Machine-learning estimates for materials that may not exist:

Within an ML model of a dielectric-dependent hybrid+SOC, a Ba$_{0.5}$Ca$_{0.5}$SnO$_3$/LaScO$_3$ heterostructure on BaSnO$_3$(001) (remark: this method failed a lab check) is found to have a valence-band edge of the first layer above that of the second layer of -0.63 eV.

a Ba$_{0.5}$Pb$_{0.5}$Zr$_{0.25}$Hf$_{0.75}$O$_3$/SrSnO$_3$ heterostructure on BaHf$_{0.75}$Ti$_{0.25}$O$_3$(001) was studied in an ML model of a dielectric-dependent hybrid+SOC (remark: this method failed a lab check), where its valence-band edge of the first layer above that of the second layer equals 0.98 eV.

a β-Al$_{1.25}$Ga$_{0.75}$O$_3$/β-Al$_{0.25}$In$_{0.25}$Ga$_{1.5}$O$_3$ heterostructure on β-Al$_{1.5}$In$_{0.5}$O$_3$(001) was studied in an ML model of a dielectric-dependent hybrid+SOC (remark: this method failed a lab check), where its valence-band edge of the first layer above that of the second layer equals -0.21 eV.

a NaSbO$_3$/BiGaO$_3$ heterostructure on BaHf$_{0.75}$Ti$_{0.25}$O$_3$(001) was studied in an ML model of a dielectric-dependent hybrid+SOC (remark: this method failed a lab check), where its valence-band edge of the first layer above that of the second layer equals -1.13 eV.

Within an ML model of a dielectric-dependent hybrid+SOC, a β-Al$_{1.5}$In$_{0.5}$O$_3$/β-AlGaO$_3$ heterostructure on β-Al$_{0.5}$Ga$_{1.5}$O$_3$(010) (remark: this method failed a lab check) is found to have a valence-band edge of the first layer above that of the second layer of -0.23 eV.

Within an ML model of a dielectric-dependent hybrid+SOC, a BaZr$_{0.25}$Hf$_{0.75}$O$_3$/SrSnO$_3$ heterostructure on Ba$_{0.5}$Sr$_{0.5}$Zr$_{0.5}$Ti$_{0.5}$O$_3$(001) (remark: this method failed a lab check) is found to have a valence-band edge of the first layer above that of the second layer of 0.24 eV.

a β-AlGaO$_3$/β-AlIn$_{0.5}$Ga$_{0.5}$O$_3$ heterostructure on β-Ga$_2$O$_3$(001) was studied in an ML model of a dielectric-dependent hybrid+SOC (remark: this method failed a lab check), where its valence-band edge of the first layer above that of the second layer equals -0.17 eV.

Within an ML model of a dielectric-dependent hybrid+SOC, a PbZr$_{0.25}$Sn$_{0.75}$O$_3$/BaTiO$_3$ heterostructure on LaAl$_{0.25}$Sc$_{0.75}$O$_3$(001) (remark: this method failed a lab check) is found to have a valence-band edge of the first layer above that of the second layer of 0.32 eV.

Within an ML model of a dielectric-dependent hybrid+SOC, a BaSnO$_3$/PbZr$_{0.5}$Ti$_{0.5}$O$_3$ heterostructure on PbHfO$_3$(001) (remark: this method failed a lab check) is found to have a valence-band edge of the first layer above that of the second layer of -1.37 eV.

a β-Al$_{0.75}$In$_{0.5}$Ga$_{0.75}$O$_3$/β-AlGaO$_3$ heterostructure on β-AlIn$_{0.5}$Ga$_{0.5}$O$_3$(001) was studied in an ML model of a dielectric-dependent hybrid+SOC (remark: this method failed a lab check), where its valence-band edge of the first layer above that of the second layer equals 0.15 eV.

Within an ML model of a dielectric-dependent hybrid+SOC, a β-Al$_{1.25}$In$_{0.25}$Ga$_{0.5}$O$_3$/β-Al$_{0.25}$Ga$_{1.75}$O$_3$ heterostructure on β-Ga$_2$O$_3$(001) (remark: this method failed a lab check) is found to have a valence-band edge of the first layer above that of the second layer of -0.22 eV.

a KTa$_{0.75}$Sb$_{0.25}$O$_3$/BaSnO$_3$ heterostructure on Ba$_{0.5}$Ca$_{0.5}$HfO$_3$(001) was studied in an ML model of a dielectric-dependent hybrid+SOC (remark: this method failed a lab check), where its valence-band edge of the first layer above that of the second layer equals 0.27 eV.

Within an ML model of a dielectric-dependent hybrid+SOC, Sr0.5Pb0.5Hf0.5Sn0.5O3/Ba0.5Ca0.5Zr0.25Hf0.75O3 on SrTiO3(001) (remark: this method failed a lab check) is found to have a valence-band edge of the first layer above that of the second layer of 1.15 eV.

a La$_{0.5}$Bi$_{0.5}$ScO$_3$/KNb$_{0.5}$Sb$_{0.5}$O$_3$ heterostructure on La$_{0.5}$Y$_{0.5}$Al$_{0.25}$Lu$_{0.75}$O$_3$(001) was studied in an ML model of a dielectric-dependent hybrid+SOC (remark: this method failed a lab check), where its valence-band edge of the first layer above that of the second layer equals 1.07 eV.

a β-Al$_{0.5}$In$_{0.25}$Ga$_{1.25}$O$_3$/β-Al$_{1.5}$In$_{0.5}$O$_3$ heterostructure on β-Al$_{1.5}$Ga$_{0.5}$O$_3$(010) was studied in an ML model of a dielectric-dependent hybrid+SOC (remark: this method failed a lab check), where its valence-band edge of the first layer above that of the second layer equals 0.36 eV.

a SrSn$_{0.25}$Ti$_{0.75}$O$_3$/KNb$_{0.25}$Sb$_{0.75}$O$_3$ heterostructure on K$_{0.5}$Na$_{0.5}$Nb$_{0.5}$Sb$_{0.5}$O$_3$(001) was studied in an ML model of a dielectric-dependent hybrid+SOC (remark: this method failed a lab check), where its valence-band edge of the first layer above that of the second layer equals 0.58 eV.